Surrogate-model predictions

compound & theory & remark & W$_{sep}$ [J m-2] \\
\hline
RuSi(110) (caesium chloride type) covered by K(110) & ML-estimated r2SCAN+rVV10 & this method has passed no lab check, and failed one on pairs that react & 1.1 \\
face-centered cubic Au(110) on a hexagonal BaAgP(10$\bar{1}$0) substrate & ML-estimated r2SCAN+rVV10 & this method failed a lab check: work of separation & 1.7 \\